# Properties predicted by machine learning for real and hypothetical materials (not simulated directly)

With ML-r2SCAN, we obtain for CaCrZnP (P4/nmm) a maximum spin moment within an atomic sphere of 2.90 μB. Calculations on Sc3ZrCo4 (P4/mmm) with ML-r2SCAN yield a VLT (10 nm film) of 23.7 %. Calculations on MnNi7 (Fm-3m) with ML-r2SCAN yield a shear-wave speed cs of 3.36 km/s. With ML-HSE06, we obtain for BaSrLuAlS6 (P222) a predicted Eg (direct) of 2.81 eV. With ML-r2SCAN, we obtain for YPd3Cu2 (P6/mmm) a hydrostatic bulk modulus of 143 GPa. Calculations on Y3Pt3As2Sn (Amm2) with ML-r2SCAN yield a resistivity–mean free path product along the worst axis of 50 ×10⁻¹⁶ Ω m². With ML-r2SCAN, we obtain for Rb3Na2InS4 (P2_1/c) a Young's modulus of elasticity of 26.8 GPa. Calculations on a neutral Bi vacancy in BiSbSe3 (R3m) (Bi-rich) with ML-r2SCAN+rVV10 yield an unrelaxed formation energy E_f of 2.79 eV.